Machine-learning estimates (not calculations):

ML-r²SCAN + spin-orbit coupling gives KSb(PO4)2 in R-3 a r²SCAN bandgap including SOC of 3.98 eV.